Machine-learning estimates, not calculations

We ran ML-predicted r2SCAN+rVV10 on the CuInO₂(01-12) [R-3m]/V₂O₅(001) [P2₁/m] interface and found that its work of separation is 0.5 J/m².
When the Nb₃Si₂(110) [P4/mbm]/ZrTe₂(0001) [P-3m1] interface is calculated with ML-predicted r2SCAN+rVV10, the work of separation is 1.5 J/m².
We ran ML-predicted r2SCAN+rVV10 on the WC(10-10) [P-6m2]/BiOI(001) [P4/nmm] interface (remark: this method failed a lab check: work of separation) and found that its work of separation is 0.3 J/m².
When the MgSc₂S₄(110) [Fd-3m]/K₂Se(110) [Fm-3m] interface is calculated with ML-predicted r2SCAN+rVV10, the work of separation is 0.8 J/m².
When Os(0001) on MoSi2(001) (molybdenum disilicide structure) is calculated with ML-predicted r2SCAN+rVV10 (remark: this method has passed no lab check, and failed one on pairs that react), the work of separation is 4.7 J/m².
When the YPt₂(111) [Fd-3m]/KO(010) [Cmce] interface is calculated with ML-predicted r2SCAN+rVV10 (remark: this method failed a lab check: work of separation), the work of separation is 1.4 J/m².
We ran ML-predicted r2SCAN+rVV10 on the NdMg₂(111) [Fd-3m]/InAs(110) [F-43m] interface (remark: this method failed a lab check: work of separation) and found that its work of separation is 1.9 J/m².
We ran ML-predicted r2SCAN+rVV10 on P42/mnm RuO2(110) on Pnma IrGe(001) and found that its work of separation is 1.7 J/m².
We ran ML-predicted r2SCAN+rVV10 on the BaMoO₃(100) [Pm-3m]/MoP(0001) [P-6m2] interface and found that its work of separation is 4 J/m².
When P63/mmc Nd(0001) on C2/m Zn2V2O7(021) is calculated with ML-predicted r2SCAN+rVV10 (remark: this method failed a lab check: work of separation), the work of separation is 2.8 J/m².
When Pnma BaCu2Se2(001) on F-43m SiC(110) is calculated with ML-predicted r2SCAN+rVV10, the work of separation is 2 J/m².
We ran ML-predicted r2SCAN+rVV10 on the TiIr₃(110) [Pm-3m]/MgSc₂S₄(110) [Fd-3m] interface (remark: this method failed a lab check: work of separation) and found that its work of separation is 2.3 J/m².
When the ScNi₂(100) [Fd-3m]/KPrTe₂(10-14) [R-3m] interface is calculated with ML-predicted r2SCAN+rVV10 (remark: this method failed a lab check: work of separation), the work of separation is 1.6 J/m².
When the HfH₂(112) [I4/mmm]/CdS(10-10) [P6₃mc] interface is calculated with ML-predicted r2SCAN+rVV10 (remark: this method failed a lab check: work of separation), the work of separation is 1.2 J/m².
We ran ML-predicted r2SCAN+rVV10 on Fm-3m NiSi2(111) on Ibam SiSe2(110) (remark: this method failed a lab check: work of separation) and found that its work of separation is 0.3 J/m².
When the B₁₃C₂(0001) [R-3m]/LiPd(10-11) [P-6m2] interface is calculated with ML-predicted r2SCAN+rVV10, the work of separation is 3.5 J/m².
We ran ML-predicted r2SCAN+rVV10 on the FeCo(110) [Pm-3m]/NdPt₂(111) [Fd-3m] interface and found that its work of separation is 3.5 J/m².
When the LiRhO₂(10-14) [R-3m]/AlAs(110) [F-43m] interface is calculated with ML-predicted r2SCAN+rVV10, the work of separation is 2.1 J/m².
When the AlB₂(10-11) [P6/mmm]/Zr₅Al₃C(0001) [P6₃/mcm] interface is calculated with ML-predicted r2SCAN+rVV10, the work of separation is 3.8 J/m².
We ran ML-predicted r2SCAN+rVV10 on the C(001) (diamond type)–W(110) interface (remark: this method failed its lab check) and found that its work of separation is 4.1 J/m².
We ran ML-predicted r2SCAN+rVV10 on the MgRh₂O₄(100) [Fd-3m]/PbS(100) [Fm-3m] interface and found that its work of separation is 1.6 J/m².
When Pna21 MgGeN2(120) on I41/a CaWO4(101) is calculated with ML-predicted r2SCAN+rVV10, the work of separation is 1.2 J/m².
When P-3m1 Ag2F(10-10) on I4/mcm CuAl2(110) is calculated with ML-predicted r2SCAN+rVV10, the work of separation is 2.5 J/m².
When the TaNi₂(001) [I4/mmm]/Zr(10-11) [P6₃/mmc] interface is calculated with ML-predicted r2SCAN+rVV10, the work of separation is 4.6 J/m².